ML-r2SCAN+rVV10 gives C32H16I2N8Sn [P-1] a shear modulus of elasticity of 6.7 GPa. ML-r2SCAN+D3 predicts that amorphous As42Ga9Se25Te24 (remark: a learned potential made the glass) has a formation energy of -0.05 eV/atom. ML-r2SCAN+rVV10 predicts that InNbCO5 [P-1] has an estimated energy band gap of 1.76 eV. ML-r2SCAN with HSE06 band edges predicts that a Ti antisite on the Sr site in Sr7Ti(BO3)6 [R-3] (in the growth limit that most favours this defect) (remark: further charges may be stable) has a formation energy with the Fermi level at midgap of -0.95 eV. ML-r2SCAN+rVV10 predicts that RbLiHfTeO6 [R3] has a hole effective mass mh* of 5.1 m_0. ML-r2SCAN with hybrid band edges gives GaN with an amorphous GeO2 overlayer (remark: a learned potential made the glass; this method failed a lab check) a ΔEc (GeO2 relative to GaN) of 0.94 eV. ML-DFT (r2SCAN) predicts that CaNiCo2O4 [I-42m] has an isotope-pure κph at T = 300 K, averaged over directions (BTE, r2SCAN) of 9.4 W m-1 K-1. an ML model of a dielectric-dependent hybrid+SOC predicts that BiSc0.75Al0.25O3/SrGeO3 grown on KNbO3(001) (remark: this method failed a lab check) has a VBO (BiAl0.25Sc0.75O3 − SrGeO3) of 0.74 eV. ML-hybrid DFT (HSE06) gives Al3GaPoTe3H4 [P21/c] an estimated energy band gap of 2.57 eV. ML-r2SCAN+D4 gives InGeO3 [C2/c] (remark: without LO-TO splitting) a highest phonon wavenumber at q = 0 (without LO–TO splitting) of 827 1/cm. ML-DFT (r2SCAN) predicts that Sr6VInO2 [P-3] has an E_f of -1.21 eV/atom. ML-r2SCAN with HSE06 band edges gives Cd2SeTe(110) contacted by NbRh (remark: this method failed a lab check) an n-SBH of -0.22 eV. ML-DFT (r2SCAN) gives Ga8Ni9Ir2Rh7 [C2/m] an estimated energy band gap of 0.00 eV. ML-DD-RSH-CAM gives Zr at the Pr position in LiPrO2 [P21/c] (remark: further charges may be stable; 4f levels left out) a (0/1+) donor level above the valence band of 5.23 eV. ML-DFT (r2SCAN) gives the (011) surface plane of strontium zirconate (SrZrO3) [C2221] an IP of 5.65 eV. ML-PBEsol+SOC gives AuIr2 [P63/mmc] an intrinsic resistivity at 300 K of 17.2 micro-ohm cm. ML-hybrid DFT (HSE06) predicts that the (201) surface of GaSiAsSe [C2/m] (from the bulk band edges) has an IP of 5.36 eV. ML-r2SCAN with HSE06's shift predicts that amorphous Cu44Hf41W15 oxide (remark: a learned potential made the glass; this method failed a lab check) has an estimated Tauc band gap of 3.90 eV. ML-DFT (r2SCAN) predicts that Ir29Hf6BiN4 [P2/m] has an E_f of -0.50 eV/atom. ML-r2SCAN+rVV10 with HSE06 band edges predicts that In on Se's site in MnIn31As31Se [Cm] (in the growth that favours it most) (remark: further charges may be stable) has a formation energy with the Fermi level at midgap of 1.51 eV. ML-r2SCAN+U gives Cs2CuVO4 [C2/m] a hole effective mass mh* of 8.0 m_0. ML-r2SCAN+rVV10 with HSE06 band edges gives P42/nmc Nb4O5(201) on I4/mmm Ba2ZrS4(001) (remark: this method failed a lab check) an n-SBH of -0.77 eV. ML-r2SCAN+rVV10 with HSE06 band edges predicts that Imma MgB7(011) on P21/c La2SiO5(10-1) has a VBO (MgB7 − La2SiO5) of 2.64 eV. ML-DFT (r2SCAN) predicts that BeAl2Ru3O10(010) [Amm2] has an IP of 5.97 eV.